# Properties predicted by machine learning for possibly hypothetical materials

hexagonal titanium(10-10)/titanium dioxide (112) [I4_1/amd] interface by ML-r2SCAN+rVV10 with HSE06 band edges (remark: this method failed a lab check) -> n-type Schottky barrier 0.15 eV
Ca3Au9Sn2 in Immm by ML-r²SCAN -> predicted band-gap energy 0.00 eV
Sr5As2Se2 in Cmce by ML-r²SCAN -> predicted band-gap energy 1.46 eV
Zr3Zn8Au in P3m1 by ML-r²SCAN -> intraband plasma frequency 2.54 eV
NbTe2Cl2 in C2/m by ML-optB86b-vdW -> predicted band-gap energy 0.20 eV
amorphous Zr64Ti31Sc5 oxynitride with 39% N by ML-r2SCAN with HSE06's shift (remark: a learned potential made the glass; this method failed a lab check) -> predicted Tauc-plot optical bandgap 3.13 eV
La6Zn8Ni2GeAu15 in Immm by ML-r²SCAN -> shear modulus 24.5 GPa
iron monoaluminide/amorphous alumina interface by ML-r²SCAN (remark: a learned potential made the glass) -> unrelaxed interfacial separation energy per unit area 1.60 J/m²